# Machine-learning estimates (not calculations)

[ML-r²SCAN] CaLaCu4Ge4 (P4/mmm): minimum unscreened plasma frequency = 4.6 eV